Estimates from a network trained on simulations for known or invented materials.

At the ML-r2SCAN with HSE06 band edges level, a $\mathrm{Va_{Se}}$ center in La$_4$SeO$_5$ (P-1) (growth conditions most conducive to defect formation) (remark: further charges may be stable) shows an E$_{form}$ (E$_F$ at midgap) of -0.62 eV.
At the ML-r2SCAN with HSE06 band edges level, a $\mathrm{Va_{O}}$ center in sodium tetratitanate (P-3c1) (growth conditions most conducive to defect formation) (remark: further charges may be stable) shows an E$_{form}$ (E$_F$ at midgap) of -1.08 eV.
According to an ML model of the study of a defect (r2SCAN, against HSE06's band edges), a $\mathrm{F_{O}}$ center in Ti$_2$Sn$_3$O$_{10}$ (Cmm2) (remark: further charges may be stable) has an E$_{form}$ (mid-gap Fermi level, growth conditions favoring the defect) of -0.93 eV.
At the ML-r2SCAN with HSE06 band edges level, a $\mathrm{Va_{Al}}$ center in ordered CuAlSe$_{0.5}$Te$_{1.5}$ (C2) (growth conditions most conducive to defect formation) (remark: further charges may be stable) shows an E$_{form}$ (E$_F$ at midgap) of 0.94 eV.
At the ML-r2SCAN with HSE06 band edges level, O vacancy in CaY2O4 (Pnma) (in the growth that favours it most) (remark: further charges may be stable) shows an E$_{form}$ (E$_F$ at midgap) of -1.27 eV.
According to ML-r2SCAN+rVV10 with HSE06 band edges, a $\mathrm{In_{Ge}}$ center in germanium diselenide (P2$_1$/c) (growth conditions most conducive to defect formation) (remark: further charges may be stable) has an E$_{form}$ (E$_F$ at midgap) of 0.55 eV.
According to ML-r2SCAN with HSE06 band edges, interstitial Ga in CsGaS2 (Pna21) (in the growth that favours it most) (remark: further charges may be stable) has an E$_{form}$ (E$_F$ at midgap) of 1.97 eV.
According to ML-r2SCAN+rVV10 with HSE06 band edges, Se vacancy in Ca4TeSe3 (P2/c) (in the growth that favours it most) (remark: further charges may be stable) has an E$_{form}$ (E$_F$ at midgap) of -0.08 eV.
At the ML model of the study of a defect (r2SCAN, against HSE06's band edges) level, a $\mathrm{H_{i}}$ center in Sn$_3$GeO$_5$ (P2$_1$) (remark: further charges may be stable) shows an E$_{form}$ (mid-gap Fermi level, growth conditions favoring the defect) of 1.18 eV.
According to ML-r2SCAN with HSE06 band edges, Si on Cs's site in Cs2SiSb2 (Ibam) (in the growth that favours it most) (remark: further charges may be stable) has an E$_{form}$ (E$_F$ at midgap) of 2.13 eV.
According to an ML model of the study of a defect (r2SCAN, against HSE06's band edges), a $\mathrm{Ga_{Sr}}$ center in SrHgS$_2$ (Pnnm) (remark: further charges may be stable) has an E$_{form}$ (mid-gap Fermi level, growth conditions favoring the defect) of 1.35 eV.
At the ML-r2SCAN with HSE06 band edges level, Lu vacancy in Sr2LuGaS5 (Cmc21) (in the growth that favours it most) (remark: further charges may be stable) shows an E$_{form}$ (E$_F$ at midgap) of 1.87 eV.
According to ML-r2SCAN+rVV10 with HSE06 band edges, a $\mathrm{F_{Te}}$ center in Ga$_2$TeS$_2$ (I4$_1$md) (growth conditions most conducive to defect formation) (remark: further charges may be stable) has an E$_{form}$ (E$_F$ at midgap) of 1.99 eV.
At the ML model of the study of a defect (r2SCAN, against HSE06's band edges) level, a $\mathrm{Mg_{i}}$ center in cadmium telluride (P6$_3$mc) (remark: further charges may be stable) shows an E$_{form}$ (mid-gap Fermi level, growth conditions favoring the defect) of 0.88 eV.
According to ML-r2SCAN+rVV10 with HSE06 band edges, a $\mathrm{Co_{i}}$ center in Mg$_2$CdSe$_3$ (Cc) (growth conditions most conducive to defect formation) (remark: further charges may be stable) has an E$_{form}$ (E$_F$ at midgap) of 1.57 eV.
According to ML-r2SCAN+rVV10 with HSE06 band edges, a $\mathrm{Va_{Cd}}$ center in Cd$_3$SiTeAs$_2$Se$_6$ (Pc) (growth conditions most conducive to defect formation) (remark: further charges may be stable) has an E$_{form}$ (E$_F$ at midgap) of 0.72 eV.